compound	symmetry	method	spin-splitting energy ΔE (VB) [meV]
Hf3SnO8	Pbca	ML-r2SCAN with spin–orbit coupling	0.00
alphaII-vanadyl phosphate	-	ML-r2SCAN with spin–orbit coupling	0.00
Au7 Bi6 Cs8 Y1	P4̄2m	ML-r2SCAN with spin–orbit coupling	15.33
Ca3 Ge1 Te4	P1	ML-r2SCAN with spin–orbit coupling	58.55
Be1 Fr3 H5	I4/mcm	ML-r2SCAN with spin–orbit coupling	0.00
Ag3 F1 I1 Te3 Tl5	P1̄	ML-r2SCAN with spin–orbit coupling	0.00
InTaON2Cl2	C2	ML-r2SCAN with spin–orbit coupling	1.97
Pb2SiO(SeO3)2ClF	P21	ML-r2SCAN with spin–orbit coupling	1.77
Ir1 O6 Se1 Sr1	P3̄1c	ML-r2SCAN with spin–orbit coupling	0.00
RhSeF	P21/c	ML-r2SCAN with spin–orbit coupling	0.00
α-PbAlO(BO₃)	-	ML-r2SCAN with spin–orbit coupling	0.00
Au3 Sb1 Te3 W1	R3m	ML-r2SCAN with spin–orbit coupling	44.33
Cl4 Cs3 Rb1	Pm3̄m	ML-r2SCAN with spin–orbit coupling	0.00
Ag2 Br6 K1 Tb1	R3	ML-r2SCAN with spin–orbit coupling	11.53
Ac1 Al1 O6 W1	P312	ML-r2SCAN with spin–orbit coupling	40.02
Cu1 K1 Pu1 Se3	Cmcm	ML-r2SCAN with spin–orbit coupling	0.01